| Compound | Space group | Theory | Result |
|---|---|---|---|
| Cu₃ZnS₈ | R-3 | ML-r2SCAN+D4 | largest atomic moment 0.15 μB |
| CdCo₆Cu₄PtAu | P4/mmm | ML-r²SCAN | formation energy with spin-orbit coupling 0.1 eV/atom |
| CeHICl | P-1 | ML-r2SCAN+rVV10 | estimated least direct gap 1.1 eV |
| Sr12Mg6O25 | C222 | ML-r2SCAN+U | Young's modulus 141 GPa |